Estimates for ideal, clean interfaces

formula & method & remark & result \\
\hline
hexagonal AuSn(10-11)/cubic BaS(100) interface & ML-r²SCAN+rVV10 & this method failed a lab check: work of separation & work of interfacial separation 0.7 J/m2 \\
cubic CdS(110)/ferroelectric orthorhombic ZrO2(110) interface & ML-r²SCAN+rVV10 & - & work of interfacial separation 0.9 J/m2 \\
B2 ErMg(111)/cubic Si(100) interface & ML-r²SCAN+rVV10 & this method failed a lab check: work of separation & work of interfacial separation 3.2 J/m2 \\
I41/amd Sn(100) on P-4m2 CdZnTe2(100) [zincblende (110)] & ML-r²SCAN+rVV10 & this method failed a lab check: work of separation & work of interfacial separation 0.5 J/m2 \\
C15 LuIr2(100)/trigonal SiTe2(01-11) interface & ML-r²SCAN+rVV10 & - & work of interfacial separation 2.9 J/m2 \\
trigonal Sc2C(10-10)/body-centered tetragonal In(110) interface & ML-r²SCAN+rVV10 & - & work of interfacial separation 2.5 J/m2 \\
orthorhombic Ru2Si(001)/hexagonal Hf(0001) interface & ML-r²SCAN+rVV10 & - & work of interfacial separation 5.1 J/m2 \\
AuCu3-type TmIn3(100)/orthorhombic AlO2H(100) interface & ML-r²SCAN+rVV10 & this method failed a lab check: work of separation & work of interfacial separation 0.8 J/m2 \\
Sb(0001) on BeAl2O4(101) (olivine structure) & ML-r²SCAN+rVV10 & this method failed a lab check: a work of adhesion's change between two substrates & work of separation (WoS) 0.4 J/m2 \\
K(110) on Ta3N5(011) (pseudobrookite structure) & ML-r²SCAN+rVV10 & this method failed its lab check & work of separation (WoS) 1.2 J/m2 \\
Fe(110) on ScB2(10−11) (aluminium diboride structure) & ML-r²SCAN+rVV10 & this method has passed no lab check, and failed one on pairs that react & work of separation (WoS) 4.2 J/m2 \\
I4/mmm TaNi2(112) on I41/amd ZrSiO4(110) & ML-r²SCAN+rVV10 & this method failed a lab check: work of separation & work of interfacial separation 1.4 J/m2 \\
hexagonal CaIn2P2(0001)/cubic BeS(111)B interface & ML-r²SCAN+rVV10 & - & work of interfacial separation 0.9 J/m2 \\
P42/nmc HfO2(101) on R-3m RbHoO2(0001) & ML-r²SCAN+rVV10 & - & work of interfacial separation 0.3 J/m2 \\
orthorhombic PtSi(101)/rhombohedral CuGaO2(01-12) interface & ML-r²SCAN+rVV10 & this method failed a lab check: work of separation & work of interfacial separation 1.2 J/m2 \\
hexagonal WC(10-10)/monoclinic XeF4(10-2) interface & ML-r²SCAN+rVV10 & this method failed a lab check: work of separation & work of interfacial separation 0.9 J/m2 \\
Pm-3n Mo3Ga(111) on P63/mmc Os(10-10) & ML-r²SCAN+rVV10 & - & work of interfacial separation 5.4 J/m2 \\
interface between Ir(111) and fluorite-type BaF2(110) & ML-r²SCAN+rVV10 & this method failed a lab check: a work of adhesion's change between two substrates & work of separation (WoS) 0.5 J/m2 \\
tetragonal MoO2(001)/tetragonal K2PtCl4(001) interface & ML-r²SCAN+rVV10 & this method failed a lab check: work of separation & work of interfacial separation 0.4 J/m2 \\
tetragonal NbP(101)/orthorhombic FeAl3Si2(100) interface & ML-r²SCAN+rVV10 & - & work of interfacial separation 2.6 J/m2 \\
tetragonal SrTiN2(001)/orthorhombic Sb2Se3(100) interface & ML-r²SCAN+rVV10 & - & work of interfacial separation 0.5 J/m2 \\
anti-PbCl2-type Cs2S(100)/orthorhombic MgSiN2(010) interface & ML-r²SCAN+rVV10 & - & work of interfacial separation 0.5 J/m2 \\
cubic Nb3Pt(110)/η′-Cu6Sn5(100) interface & ML-r²SCAN+rVV10 & - & work of interfacial separation 3.5 J/m2 \\
monoclinic Sr2B2O5(101)/rhombohedral MgPdF6(01-12) interface & ML-r²SCAN+rVV10 & - & work of interfacial separation 0.9 J/m2 \\
CsCl-type PrHg(100)/orthorhombic Cr3C2(100) interface & ML-r²SCAN+rVV10 & - & work of interfacial separation 3.5 J/m2 \\
rhombohedral Pt2Te3(0001)/hexagonal LaSeF(0001) interface & ML-r²SCAN+rVV10 & this method failed a lab check: work of separation & work of interfacial separation 0.5 J/m2 \\
tetragonal W2B(101)/hexagonal Nb2GaC(0001) interface & ML-r²SCAN+rVV10 & - & work of interfacial separation 5.6 J/m2 \\
trigonal ZrSe2(0001)/hexagonal InGaO3(0001) interface & ML-r²SCAN+rVV10 & - & work of interfacial separation 0.2 J/m2 \\
cubic Ir(111)/hexagonal Ru7B3(0001) interface & ML-r²SCAN+rVV10 & - & work of interfacial separation 5.2 J/m2 \\
tetragonal NbPd3(001)/cubic Cu3NbSe4(100) interface & ML-r²SCAN+rVV10 & this method failed a lab check: work of separation & work of interfacial separation 1.9 J/m2 \\
1T'-MoTe2(001)/cubic SrMg(100) interface & ML-r²SCAN+rVV10 & - & work of interfacial separation 1.2 J/m2 \\
Pm-3m TiIr3(111) on I4/mcm CoSn2(100) & ML-r²SCAN+rVV10 & - & work of interfacial separation 2.7 J/m2 \\